Machine-learning estimates, not calculations

| Crystal | Functional | Remark | Work of separation W_sep [J/m^2] |
|---|---|---|---|
| I4/mmm Ba2ZnN2(110) with a P3221 SiO2(10-10) overlayer | ML-predicted r2SCAN+rVV10 | - | 3.28 |
| R3m InGaZnO4(11-20) on Pm-3m Sr3BiN(110) | ML-predicted r2SCAN+rVV10 | - | 1.74 |
| I4/mmm La2O2Te(102) with a P42/nmc HfO2(001) overlayer | ML-predicted r2SCAN+rVV10 | - | 0.75 |
| Pm-3m YbPd(110) on Fm-3m CdO(100) | ML-predicted r2SCAN+rVV10 | this method failed a lab check: work of separation | 1.96 |
| I41/amd Mo2N(101) with a Fm-3m TiC(100) overlayer | ML-predicted r2SCAN+rVV10 | - | 3.76 |
| P4/nmm BiOI(001) with a P-1 HfZrO4(001) [baddeleyite (001)] overlayer | ML-predicted r2SCAN+rVV10 | - | 0.21 |
| P63/mmc CuAlO2(10-10) with an I-42d ZnSiAs2(100) overlayer | ML-predicted r2SCAN+rVV10 | - | 0.77 |
| P3121 BeF2(10-10) with a R-3m Ba3V2O8(0001) overlayer | ML-predicted r2SCAN+rVV10 | - | 0.49 |
| P4/mmm BaNb4O6(001) with a P4/mmm TiAl(101) overlayer | ML-predicted r2SCAN+rVV10 | - | 1.9 |
| I-42d CuAlSe2(110) with a Fm-3m PbTe(110) overlayer | ML-predicted r2SCAN+rVV10 | - | 0.56 |
| R-3m AgInO2(01-12) with a P4/nmm ThOTe(001) overlayer | ML-predicted r2SCAN+rVV10 | - | 0.47 |
| P42/mcm AgTaF6(001) with an I-43d Bi4Si3O12(110) overlayer | ML-predicted r2SCAN+rVV10 | - | 0.62 |
| Fm-3m HfN(100) with a Pnnm CuSe2(101) overlayer | ML-predicted r2SCAN+rVV10 | - | 2.38 |
| Immm V3B4(001) on Im-3m Na(110) | ML-predicted r2SCAN+rVV10 | - | 1.06 |
| Pm-3m HoRh(100) on R-3m RbLaO2(10-14) | ML-predicted r2SCAN+rVV10 | this method failed a lab check: work of separation | 1.19 |
| P63/mmc Ti3Al(10-10) on I-42m Ag2BaGeS4(110) | ML-predicted r2SCAN+rVV10 | this method failed a lab check: work of separation | 2.52 |
| Pm-3n Nb3Sn(110) with a P63/mmc Ti3AlC2(0001) overlayer | ML-predicted r2SCAN+rVV10 | - | 3.8 |
| Pbam PbZrO3(001) with a P4mm BaTiO3(110) overlayer | ML-predicted r2SCAN+rVV10 | - | 1.27 |
| P21/m ZrTe3(001) on R3m BaTiO3(11-20) | ML-predicted r2SCAN+rVV10 | this method failed a lab check: work of separation | 0.44 |
| P4/mmm CoPt(001) with a Pm-3m NdHg(110) overlayer | ML-predicted r2SCAN+rVV10 | - | 3.52 |
| Fm-3m Fe3Al(100) with a Pm-3m Pd3Sn(111) overlayer | ML-predicted r2SCAN+rVV10 | - | 3.15 |
| Cmcm VB(111) on Pmn21 Ag3PSe4(110) | ML-predicted r2SCAN+rVV10 | this method failed a lab check: work of separation | 1.77 |
| La(001) on NaF(001) (rock salt structure) | ML-predicted r2SCAN+rVV10 | this method failed a lab check: a work of adhesion's change between two substrates | 0.36 |
| I4/mmm TiH2(101) with a P63/mmc C(0001) overlayer | ML-predicted r2SCAN+rVV10 | - | 0.54 |
| Imma Ca3GeO(121) on Cmce BaB2Se6(001) | ML-predicted r2SCAN+rVV10 | - | 0.91 |
| Pn-3m Cu2O(111) with a Fd-3m LaRh2(111) overlayer | ML-predicted r2SCAN+rVV10 | this method failed a lab check: work of separation | 2.29 |
| Pm-3m KMgF3(100) with a P-3m1 Co2AlSi2(01-11) overlayer | ML-predicted r2SCAN+rVV10 | this method failed a lab check: work of separation | 0.68 |
| Pm-3m TiTc(110) on C2/c MgGeO3(110) | ML-predicted r2SCAN+rVV10 | this method failed a lab check: work of separation | 1.82 |
| Cmc21 Ge2ON2(010) with a Pm-3m LaZn(110) overlayer | ML-predicted r2SCAN+rVV10 | this method failed a lab check: work of separation | 3.5 |
| Fm-3m KH(100) with a P4/mmm Sr2Nb5O9(001) overlayer | ML-predicted r2SCAN+rVV10 | this method failed a lab check: work of separation | 1.76 |
| Pm-3m Pd3Sn(100) with an Im-3m Na(110) overlayer | ML-predicted r2SCAN+rVV10 | - | 1.76 |
| P63/mcm Hf5Ge3(10-10) with an Im-3m Ta(100) overlayer | ML-predicted r2SCAN+rVV10 | - | 4.31 |